Estimates, from a fitted model

Columns: ML-estimated band gap E_g [eV]; ML-estimated shear modulus [GPa]
Ca<sub>5</sub>B<sub>3</sub>ClO<sub>9</sub>: 6.09 36.4
K<sub>2</sub>Ga<sub>3</sub>CuS<sub>6</sub>: 2.44 18.9
LiSn2N3: 2.04 70
Gd(SbS)<sub>3</sub>: 0.86 20.9
EuSe<sub>0.11</sub>S<sub>0.89</sub>: 1.72 35.1
Sn<sub>0.77</sub>Ca<sub>0.23</sub>Se: 0.76 23.9
AsGePd: 0.73 48.6
Ga2TlAgSe4: 1.73 16.6